ML-DFT (r2SCAN) gives rhombohedral ordered ScTe0.5S0.5 [R3m] a mean interband ε2 from 800 to 2500 nm of 30.
ML-DFT (r2SCAN) predicts that Mg5Au6Mo [Cmmm] has a mean interband ε2 from 800 to 2500 nm of 58.